Estimated by a model fitted to DFT

According to ML-HSE06, Fe on Ga's site next to interstitial vanadium (V, which isn't a vacancy) in zinc-blende GaP (F-43m) has an association energy for neutral defects (> 0 is attractive) of 1.8 eV.
According to ML-predicted HSE06, the nearest-neighbour configuration of the Al monovacancy and a single Ta atom replacing Al in corundum (Al2O3) (remark: shallow levels aren't counted) has an energy of the -2/-3 transition above the valence band top of 7.16 eV.